Approximate values from a learned model for known or invented materials

We ran ML-DFT-r2SCAN on intermetallic HfAuAl (Pnma, #62) and found that its vibrational free energy (298 K) is -28 meV/atom. When FeRuSbO6 (P-31c, #163) is calculated with ML-r2SCAN+U, the vibrational free energy (298 K) is 49 meV/atom. When Li2SrSnSe4 (lithium strontium tin selenide) (I-42m, #121) is calculated with ML-DFT-r2SCAN, the vibrational free energy (298 K) is -30 meV/atom. When K2Cu(NO3)4 (P21/c) is calculated with ML-DFT-r2SCAN, the vibrational free energy (298 K) is 59 meV/atom. When In2TeO2 (I41md) is calculated with ML-r2SCAN+rVV10, the vibrational free energy (298 K) is -8 meV/atom. We ran ML-DFT-r2SCAN on Rb3AuGe4 (rubidium gold germanide) (Pmmn, #59) and found that its vibrational free energy (298 K) is -70 meV/atom. When ScRhF6 (scandium rhodium fluoride) (C2/m, #12) is calculated with ML-r2SCAN+rVV10, the vibrational free energy (298 K) is 24 meV/atom. We ran ML-DFT-r2SCAN on intermetallic NbPd2 (P6_3/mmc, #194) and found that its vibrational free energy (298 K) is -30 meV/atom.